# Estimates from a network trained on simulations for known or invented materials

Formula, Space group, Theory, Compression modulus [GPa]
PbVO3, #99, ML-r²SCAN, 66
La3In2Ga4, #12, ML-r²SCAN, 65
CeGd4Hf3TiN10, #164, ML-GGA-PBEsol, 201
Cd2SnTaO6, Fm-3m, ML-r²SCAN, 185